Crystal	Theory	Remark	n-type SBH [eV]
1L-MoSi2N4 on a Cu(110) electrode	ML-r²SCAN+rVV10 with HSE06 band edges	this method failed a lab check	0.0
1L-arsenene on a Fe(110) electrode	ML-r²SCAN+rVV10 with HSE06 band edges	this method failed a lab check	0.8